Rough figures, taken from calculations and perturbed at random

Task: estimate the approximate HSE06 result for one Li atom in place of a host Al atom as a nearest neighbour of the Hf_Al substitutional defect in wurtzite AlN (remark: at or just beyond a band edge in HSE06).
Answer: transition level above valence band (-1/-2) 6.12 eV